ML estimates for known or invented materials

[ML-DFT (r2SCAN)] HfTiO4 (space group #2), (1 0 -1)-oriented surface: occupied surface-state energy referenced to the valence band top = 0.24 eV
[ML-DFT (r2SCAN)] CaZnO2 (space group #63), (1 0 0)-oriented surface: occupied surface-state energy referenced to the valence band top = 0.28 eV
[ML-DFT (r2SCAN)] YBiO3 (space group Pnma), (001) surface: occupied surface-state energy referenced to the valence band top = 0.18 eV
[ML-DFT (r2SCAN)] Ti3Bi2Te3O19 (space group #81), (1 1 0)-oriented surface: occupied surface-state energy referenced to the valence band top = 0.26 eV
[ML-r2SCAN+U] BeNbF6 (space group P-1), (011) surface: occupied surface-state energy referenced to the valence band top = 0.39 eV
[ML-DFT (r2SCAN)] SrRa2O3 (space group P-3m1), (10-10) surface: occupied surface-state energy referenced to the valence band top = 0.27 eV
[ML-r2SCAN+rVV10] AgMg2InS4 (space group I-42m), (101) surface: occupied surface-state energy referenced to the valence band top = 0.32 eV
[ML-DFT (r2SCAN)] YIn(BO3)2 (space group #148), (10-17)-oriented surface: occupied surface-state energy referenced to the valence band top = 0.7 eV
[ML-DFT (r2SCAN)] AgInS2 (space group #33), (1 0 0)-oriented surface: occupied surface-state energy referenced to the valence band top = 0.23 eV
[ML-DFT (r2SCAN)] LaAlTeO6 (space group #163), (10-12)-oriented surface: occupied surface-state energy referenced to the valence band top = 0.9 eV
[ML-r2SCAN+rVV10] Ba3SbP3O (space group #62), (0 3 1)-oriented surface: occupied surface-state energy referenced to the valence band top = 0.22 eV
[ML-DFT (r2SCAN)] AlRhO3 (space group #148), (01-12)-oriented surface: occupied surface-state energy referenced to the valence band top = 0.29 eV
[ML-r2SCAN+rVV10] GaSbSe3 (space group Pnma), (102) surface: occupied surface-state energy referenced to the valence band top = 0.15 eV
[ML-DFT (r2SCAN)] SrSn4O9 (space group Pmmn), (011) surface: occupied surface-state energy referenced to the valence band top = 0.52 eV
[ML-DFT (r2SCAN)] Sr3Hf6Re3N17 (space group #148), (5-4-13)-oriented surface: occupied surface-state energy referenced to the valence band top = 0.36 eV
[ML-DFT (r2SCAN)] LiY2RuH7 (space group #194), (10-10)-oriented surface: occupied surface-state energy referenced to the valence band top = 0.13 eV